Estimated by a model fitted to DFT

PaIr₃(111)/Au(111) / surrogate r2SCAN+rVV10 / work of separation 3.3 J/m2
hexagonal Co(0001)/V₆Si₅(110) / surrogate r2SCAN+rVV10 / work of separation 4.73 J/m2
P43212 ZnP2(001) on Ama2 Sr2SnS4(010) / surrogate r2SCAN+rVV10 / work of separation 0.57 J/m2
Fm-3m Co2MnSn(100) on F-43m Li2AgSb(100) / surrogate r2SCAN+rVV10 (remark: this method failed a lab check: work of separation) / work of separation 2.27 J/m2
TaAs(103)/BaPd(111) / surrogate r2SCAN+rVV10 / work of separation 1.57 J/m2
BiOI(001)/TmNiSb(100) / surrogate r2SCAN+rVV10 / work of separation 0.76 J/m2
CoSi₂(111)/hexagonal GaN(0001)B / surrogate r2SCAN+rVV10 (remark: this method failed a lab check: work of separation) / work of separation 2.28 J/m2
Fm-3m Co2MnSi(110) on F-43m CuBr(110) / surrogate r2SCAN+rVV10 (remark: this method failed a lab check: work of separation) / work of separation 1.3 J/m2
Im-3m V(100) on P6/mmm LaCu2(0001) / surrogate r2SCAN+rVV10 / work of separation 3.69 J/m2
Zr₉S₂(101)/YSi(010) / surrogate r2SCAN+rVV10 / work of separation 2.19 J/m2
NbC(001) (rock salt type) covered by Hf(0001) / surrogate r2SCAN+rVV10 (remark: this method has passed no lab check, and failed one on pairs that react) / work of separation 3.61 J/m2
Fdd2 Y3Ge5(011) on I-4 Cu2ZnSnSe4(100) / surrogate r2SCAN+rVV10 (remark: this method failed a lab check: work of separation) / work of separation 1.46 J/m2
ZrRu(100)/NbP(103) / surrogate r2SCAN+rVV10 / work of separation 4.1 J/m2
BaO-terminated BaTiO₃(001) (cubic perovskite type) covered by Mg(0001) / surrogate r2SCAN+rVV10 (remark: this method failed a lab check: a work of adhesion's change between two substrates) / work of separation 0.43 J/m2
Ti₃AlC₂(0001)/Ba₃Nb₂O₈(0001) / surrogate r2SCAN+rVV10 (remark: this method failed a lab check: work of separation) / work of separation 0.45 J/m2
Nb₃S₄(11-20)/NbRu(110) / surrogate r2SCAN+rVV10 / work of separation 2.64 J/m2
VN(100)/MgSc₂S₄(100) / surrogate r2SCAN+rVV10 (remark: this method failed a lab check: work of separation) / work of separation 0.74 J/m2
P21/c La2Si2O7(011) on Pnma GdScO3(100) / surrogate r2SCAN+rVV10 / work of separation 1.25 J/m2
F-43m LiZnN(110) on P3121 GeO2(01-11) / surrogate r2SCAN+rVV10 / work of separation 1.83 J/m2
TbHg(110)/Ta₅Si₃(101) / surrogate r2SCAN+rVV10 / work of separation 2.86 J/m2
HfSi₂(101) (C49 type) covered by Sn(100) / surrogate r2SCAN+rVV10 (remark: this method has passed no lab check, and failed one on pairs that react) / work of separation 1.53 J/m2
Ta₂O₅(110) (B-type pentoxide type) covered by W(110) / surrogate r2SCAN+rVV10 (remark: this method failed a lab check: a work of adhesion's change between two substrates) / work of separation 1.65 J/m2
hexagonal La(0001)/La₂SiO₅(010) / surrogate r2SCAN+rVV10 (remark: this method failed a lab check: work of separation) / work of separation 1.14 J/m2
P213 CoSi(100) on P63mc BeO(10-10) / surrogate r2SCAN+rVV10 (remark: this method failed a lab check: work of separation) / work of separation 0.9 J/m2
ScAl₃(100)/PdAs₂(110) / surrogate r2SCAN+rVV10 / work of separation 2.37 J/m2
ThNi₂(10-10)/TiNiSn(110) / surrogate r2SCAN+rVV10 (remark: this method failed a lab check: work of separation) / work of separation 3.74 J/m2
Cr₅B₃(001)/TbZn(100) / surrogate r2SCAN+rVV10 / work of separation 4.28 J/m2
Ta₂N(11-2-1)/SrAg₅(10-10) / surrogate r2SCAN+rVV10 / work of separation 2.27 J/m2
I4/mmm TaNi2(001) on Pm-3m MgAg(110) / surrogate r2SCAN+rVV10 / work of separation 3.13 J/m2
YFeO₃(001)/La₂Hf₂O₇(110) / surrogate r2SCAN+rVV10 / work of separation 1.26 J/m2
Cu₃Au(111)/HgIn(11-20) / surrogate r2SCAN+rVV10 / work of separation 1.8 J/m2
ThSiO₄(110)/ScVO₄(110) / surrogate r2SCAN+rVV10 / work of separation 1.65 J/m2